Sr4PtIn (C2/c) / ML-DFT (r2SCAN) / product of electrical resistivity ρ and carrier mean free path λ: 39.4 ×10⁻¹⁶ Ω m²
Y3CoB7 (Cmcm) / ML-DFT (r2SCAN) / product of electrical resistivity ρ and carrier mean free path λ: 32.3 ×10⁻¹⁶ Ω m²
Pt9Ag3B5 (P-62m) / ML-DFT (r2SCAN) / product of electrical resistivity ρ and carrier mean free path λ: 22.5 ×10⁻¹⁶ Ω m²
ScIrGa (Pnma) / ML-DFT (r2SCAN) / product of electrical resistivity ρ and carrier mean free path λ: 15.4 ×10⁻¹⁶ Ω m²
NiPdIn4 (I4/mcm) / ML-DFT (r2SCAN) / product of electrical resistivity ρ and carrier mean free path λ: 11.9 ×10⁻¹⁶ Ω m²
CuPd4 (I4/mmm) / ML-DFT (r2SCAN) / product of electrical resistivity ρ and carrier mean free path λ: 7.1 ×10⁻¹⁶ Ω m²
MnSrSn (Cm) / ML-DFT (r2SCAN) / product of electrical resistivity ρ and carrier mean free path λ: 251 ×10⁻¹⁶ Ω m²
Sr4CuPd9Rh6 (P4/mmm) / ML-DFT (r2SCAN) / product of electrical resistivity ρ and carrier mean free path λ: 14.7 ×10⁻¹⁶ Ω m²
CaY3Zn6Si2Pt9 (P-6m2) / ML-DFT (r2SCAN) / product of electrical resistivity ρ and carrier mean free path λ: 18.5 ×10⁻¹⁶ Ω m²
Mo2Ni6Au (C2/m) / ML-DFT (r2SCAN) / product of electrical resistivity ρ and carrier mean free path λ: 14.0 ×10⁻¹⁶ Ω m²
CaCoSb4Rh5Pb2 (P4/mmm) / ML-DFT (r2SCAN) / product of electrical resistivity ρ and carrier mean free path λ: 27.5 ×10⁻¹⁶ Ω m²
SrHgAu3 (Cmcm) / ML-DFT (r2SCAN) / product of electrical resistivity ρ and carrier mean free path λ: 19.7 ×10⁻¹⁶ Ω m²
Y2MnNi9 (P4/mmm) / ML-DFT (r2SCAN) / product of electrical resistivity ρ and carrier mean free path λ: 15.6 ×10⁻¹⁶ Ω m²
LuZrGe4 (P4/mmm) / ML-DFT (r2SCAN) / product of electrical resistivity ρ and carrier mean free path λ: 16.1 ×10⁻¹⁶ Ω m²
BiCrSe2 (Pna21) / ML-DFT (r2SCAN) / product of electrical resistivity ρ and carrier mean free path λ: 52.0 ×10⁻¹⁶ Ω m²
Hf2Cu5Al12 (R-3m) / ML-DFT (r2SCAN) / product of electrical resistivity ρ and carrier mean free path λ: 19.9 ×10⁻¹⁶ Ω m²